Exercise 4. Use the fact that the ML-estimated temperature of fusion of Cs12P4Se13 is 889 K.
MnIn; ML-estimated melting point T_m; 1100 K
We take the ML-estimated T_m of Gd9Tm26Ru8 to be 1208 K.
chlormanganokalite (K4MnCl6) has an ML-estimated melting point of 897 kelvin at room temperature.